Estimated by a model fitted to DFT

{"compound": "tetragonal SnO2 (110) covered by orthorhombic ScAlN2 (010) [wurtzite (10-10)]", "method": "ML-r2SCAN+rVV10", "work of separation (WoS) [J/m^2]": 1.7}